* ZrRuZn [P-62m, #189]: ML-r2SCAN elastic constant C$_{11}$ 229 GPa
* Sr$_3$Ca$_2$Sn$_3$Pd$_6$Pt [P2/m, #10]: ML-r2SCAN elastic constant C$_{11}$ 96 GPa
* Ti$_5$Si$_2$GeAs [Cm, #8]: ML-r2SCAN elastic constant C$_{11}$ 283 GPa
* Cs$_2$Sr$_5$YSb$_5$ [C2/c, #15]: ML-r2SCAN+rVV10 elastic constant C$_{11}$ 38 GPa
* Y$_3$Cd$_3$Ga$_8$Ni$_2$Au$_8$ [Cmm2, #35]: ML-r2SCAN elastic constant C$_{11}$ 151 GPa
* SnO(IrO$_3$) [P1, #1]: ML-r2SCAN elastic constant C$_{11}$ 324 GPa
* Si$_6$Sn$_2$GeF$_{12}$ [Ama2, #40]: ML-r2SCAN elastic constant C$_{11}$ 42 GPa
* Li$_2$MnF$_6$ [P-3, #147]: ML-r2SCAN+U elastic constant C$_{11}$ 89 GPa
* V2Ru3Zn [P4/mmm]: ML-r2SCAN elastic constant C$_{11}$ 395 GPa
* C$_8$H$_{16}$Cl$_4$O$_4$Sn [Pc, #7]: ML-r2SCAN+rVV10 elastic constant C$_{11}$ 19 GPa
* Ni3Zn5 [P4/mmm]: ML-r2SCAN elastic constant C$_{11}$ 209 GPa
* SrLa$_2$Se$_3$ [P-3m1, #164]: ML-r2SCAN+rVV10 elastic constant C$_{11}$ 105 GPa
* Tl$_3$SbO$_3$ [P2$_1$3, #198]: ML-r2SCAN elastic constant C$_{11}$ 33 GPa
* Mn$_2$InTaO$_6$ [R3, #146]: ML-r2SCAN+U elastic constant C$_{11}$ 292 GPa
* Y$_2$Ag$_3$Ga [Pmm2, #25]: ML-r2SCAN elastic constant C$_{11}$ 110 GPa
* Ru$_4$Zn$_3$ [P6/mmm, #191]: ML-r2SCAN elastic constant C$_{11}$ 339 GPa